Output of a DFT surrogate for materials that may not exist:

crystal & space group & theory & resistivity times mean free path along worst axis [×10⁻¹⁶ Ω m²] \\
\hline
Hf$_{2}$CoTe$_{4}$IrPd$_{9}$ & I$\bar{4}$m2, #119 & ML-r²SCAN & 102 \\
Mo$_{8}$NbTi$_{2}$ & C2/m, #12 & ML-r²SCAN & 11.6 \\
Ba2PdZn3Ge4 & P-4m2 & ML-r²SCAN & 39.3 \\
Pd3Rh2WAu2 & Amm2 & ML-r²SCAN & 21.5 \\